Estimates, from a fitted model

# ML-estimated Debye temperature [kelvin]; ML-estimated volume per atom [Å³ per atom]; ML-estimated highest phonon frequency [cm⁻¹]; ML-estimated incompressibility [GPa]; ML-estimated heat of formation [eV/at.]
Ti$_{2}$AlC$_{0.17}$N$_{0.83}$: 720 13.1 623 170 -1.1
F-43m Eu2BiAu: 150 31 100 42 -1.0
Rb$_{3}$Sn$_{4.75}$Ti$_{0.25}$Cl$_{3}$Pr$_{10}$: 180 33 208 36 -1.1
AlAg2GaSe4: 210 24 361 55 -0.62
YGa$_{5}$Fe: 370 17.3 273 90 -0.39
Pt$_{3}$Pd$_{4}$: 260 14.9 218 240 -0.02
K$_{2}$Mn$_{3}$As$_{3}$: 240 24 257 35 -0.52
Zn$_{3}$GePt$_{4}$: 250 14.6 236 190 -0.51